Surrogate-model predictions

ML-predicted HSE06 predicts that the F_O-Cu_i complex in hexagonal GeO2 has a binding energy, neutral complex from neutral partners of 3.23 eV. ML-predicted HSE06 gives the F interstitial and the F_i defect on neighbouring sites in zinc-blende GaAs (space group F-43m) a binding energy (attraction positive) for F_i(-1) + F_i(-1) → F_i–F_i(-2) of -0.1 eV.